Estimated by a model fitted to DFT

[ML-predicted r²SCAN+rVV10] TaB2(10-11) on YZn(110): separation work = 2.95 J/m2
[ML-predicted r²SCAN+rVV10] W(110)/CoSi(001) interface (remark: this method has passed no lab check, and failed one on pairs that react): ideal work of separation (W_sep) = 4.79 J/m2
[ML-predicted r²SCAN+rVV10] Ti3AlC(111) on CuAl(001): separation work = 3.33 J/m2
[ML-predicted r²SCAN+rVV10] Li(110) on Rb2PtCl6(110) (remark: this method failed a lab check: work of separation): separation work = 1.84 J/m2
[ML-predicted r²SCAN+rVV10] BaSb2O6(10-11) on GaF3(01-12): separation work = 0.89 J/m2
[ML-predicted r²SCAN+rVV10] CsHgF3(110) on Ba2ZnAs2(010): separation work = 1.55 J/m2
[ML-predicted r²SCAN+rVV10] TaRu(110) on RbDyO2(0001) (remark: this method failed a lab check: work of separation): separation work = 0.38 J/m2
[ML-predicted r²SCAN+rVV10] Pnma SrRuO3(100) on P63/mmc V2AlC(0001): separation work = 3.65 J/m2
[ML-predicted r²SCAN+rVV10] Cr3C2(001) on Cu2CdSnTe4(001) (remark: this method failed a lab check: work of separation): separation work = 2.12 J/m2
[ML-predicted r²SCAN+rVV10] YNbO4(010) on trigonal La2O3(0001): separation work = 1.25 J/m2
[ML-predicted r²SCAN+rVV10] KF(100) on GaP(110): separation work = 0.27 J/m2
[ML-predicted r²SCAN+rVV10] P63mc BeO(11-20) on Fm-3m CaTe(100): separation work = 0.39 J/m2
[ML-predicted r²SCAN+rVV10] Be(0001) on Pt3Ge2(100): separation work = 3.47 J/m2
[ML-predicted r²SCAN+rVV10] Ta2GaC(0001) on Tm2O2S(0001) (remark: this method failed a lab check: work of separation): separation work = 2.57 J/m2
[ML-predicted r²SCAN+rVV10] AuZn(110) on YP(100): separation work = 1.31 J/m2
[ML-predicted r²SCAN+rVV10] Y(0001) on BaF2(110) (fluorite structure) (remark: this method failed a lab check: a work of adhesion's change between two substrates): ideal work of separation (W_sep) = 0.83 J/m2